Output of a DFT surrogate for real and hypothetical materials

We ran ML-r²SCAN+U on monoclinic barium mercury titanium fluoride (BaHgTiF6) [C2/m] and found that its mass density is 4.97 g cm⁻³.
When trigonal magnesium hafnium tin iodide (Mg3HfSn4I18) [P3] is calculated with ML-HSE, the mass density is 4.47 g cm⁻³.
We ran ML-r²SCAN on Ca2PtPd3Al4 [P-4m2] and found that its mass density is 6.19 g cm⁻³.
When tetragonal Hf-Al-Pt compound HfAlPt6 [P4/mmm] is calculated with ML-r²SCAN, the mass density is 18.7 g cm⁻³.
When MgAl2Te4 [I-4] is calculated with ML-r²SCAN+rVV10, the mass density is 4.39 g cm⁻³.
We ran ML-r²SCAN on Y7Pt2Ag2 [P63/m] and found that its mass density is 7.08 g cm⁻³.
When SrAs2 [I4122] is calculated with ML-HSE06+D3, the mass density is 4.92 g cm⁻³.
When Y4NbO7Cl3 [Pc] is calculated with ML-r²SCAN+rVV10, the mass density is 4.95 g cm⁻³.
We ran ML-r²SCAN on trigonal calcium iridium vanadium oxide (CaIrV2O8) [P-3m1] and found that its mass density is 4.51 g cm⁻³.
When tetragonal lutetium tantalum oxide (Lu2TaO5) [P4_2/m] is calculated with ML-r²SCAN, the mass density is 9.8 g cm⁻³.
We ran ML-r²SCAN on Fe11Pt4 [P42/mnm] and found that its mass density is 11.9 g cm⁻³.
We ran ML-GGA-PBEsol on tetragonal Eu-Mn-Al compound EuMn4Al8 [I4/mmm] and found that its mass density is 5.27 g cm⁻³.